ML-r²SCAN predicts that TaHf2O4H4 (P21/m, No. 11) has a predicted bandgap of 0.00 eV.
ML-r2SCAN+rVV10 with HSE06 band edges gives Pm-3m YZn(100) on Pca21 CoAsS(010) (remark: this method failed a lab check) a ΦBn of 0.72 eV.